Approximate values from a learned model (not simulated directly)

Crystal  Theory  Remark  Threshold voltage shift [V]
(U,Sr)Ox-inserted amorphous SiO2/HfO2 (inserted cations: 75% U, 25% Sr)  ML-r²SCAN  a learned potential made the glass; this method failed a lab check; the HfO2 is largely crystalline  -0.350